Estimates, from a fitted model

Each compound, then its ML-estimated elastic constant C44 [gigapascals]
Ca2.99Mg0.01In1.96Ga0.04Pb3O12 (No. 230) | 56
Ni2HoS2C | 52
Zr0.47V0.53 | 22.2
Al4MoC4 (aluminum molybdenum carbide) | 119
intermetallic Al0.8Fe0.2Co6.12W0.88 | 158
Ni3Al2Ge3O12 | 101
HfGa1.5B0.5 (hafnium gallium boride) | 86
TiO0.06Se1.94 | 13.7